Estimates, from a fitted model

For each compound: ML-estimated Debye θ [K]; ML-estimated polycrystalline Young's modulus [GPa]; ML-estimated formation energy [eV/atom]
Mg3MnPd2 is 306, 99, -0.48
CeInSr [P-62m] is 181, 47.9, -0.44
gold triiodide is 104, 18.5, -0.06
NaLaO2 [R-3m] is 379, 111, -2.96
phosphorus mononitride is 528, 138, -0.02
LaAg0.4S1.6O0.4 is 278, 86, -2.20
HgRb2Te2 is 116, 18.8, -0.83
EuP0.96As0.04Se3 is 188, 42.6, -1.14
Nb0.73Mo0.27 is 308, 137, -0.07
B2CGdRh2 is 383, 185, -0.61
Ba0.53Sr0.47Pb3 [P63/mmc] is 127, 44.5, -0.44
Fe3Te7 is 313, 138, -0.16
DyNi2Sb2 [I4/mmm] is 257, 111, -0.67
La3Ir4Si4 is 261, 135, -1.00
AsRu2 [P4/nmm] is 336, 202, -0.17
LuNi0.68Si1.252In1.878 is 267, 116, -0.49